Estimates, from a fitted model

Columns: ML-estimated polycrystalline bulk modulus [GPa]; ML-estimated Debye characteristic temperature [K]; ML-estimated thermal expansion coefficient [10⁻⁶/K]; ML-estimated atomic volume [Å³]
Ba2CuH6: 33, 299, 18.5, 13.96
TbFeTi5: 90, 297, 10.0, 18.15
PrV4Fe4: 130, 353, 9.9, 14.45
NaSnGe2O6: 80, 437, 8.4, 12.66
Ga0.9In0.1P: 80, 420, 5.1, 20.8
NbAsSe4: 30, 197, 15.3, 24.2
CsS0.9O0.1F5: 8, 134, 41.1, 18.73
V6NiH2SO20: 53, 416, 12.9, 12.25
Al0.66Pt3.34: 260, 255, 9.9, 14.77
La1.7Y0.3O3: 120, 375, 10.1, 17.41
ZrPb6S8: 45, 198, 18.0, 25.6
MgPrSO: 90, 375, 12.9, 17.15
Mo3Os0.6Ru0.4: 300, 402, 6.8, 15.25
RbCaZn2F7: 60, 355, 14.3, 14.06
AlBNb: 190, 643, 8.6, 12.51
Ho2Si4As6C: 68, 324, 7.7, 20.4
Mg3Sb1.98Te0.02: 39, 227, 22.3, 26.3
Zn0.8Hg0.2Ga2Se4: 45, 244, 9.4, 24.1
RbMg3TlH6O7: 35, 340, 17.1, 11.51
InH3 (indigane) (space group Pm-3m): 22, 245, 22.3, 13.55
YbSiO3F: 130, 466, 7.0, 11.93
Y0.95Tb0.05: 41, 233, 9.6, 33.1
Lu3Ni2Rh5: 160, 271, 10.8, 16.20
Zr1.53Ni2Sn1.47: 140, 356, 11.2, 17.04
SiSb2O7: 120, 497, 5.3, 12.28
Ti2AlC0.31N0.69: 170, 720, 8.3, 13.19
Ba4N12OV6: 100, 378, 9.4, 14.82
CdCaSi: 60, 344, 15.8, 22.6
YNi4P12: 140, 561, 9.3, 14.78
Lu2Nb: 68, 200, 9.2, 24.9
LaMn0.9Ga0.1O3: 140, 428, 11.8, 12.11
Zn0.91Mn0.09Se: 64, 257, 7.8, 22.9